At the ML-r2SCAN+rVV10 level, PdIr$_4$ (space group C2/m) shows an interband ε2 (3 eV) of 17.2.

According to ML-r²SCAN, ordered Hf$_{0.5}$Ti$_{0.5}$Al$_2$ (space group F$\bar{4}$3m) has an interband ε2 (3 eV) of 19.2.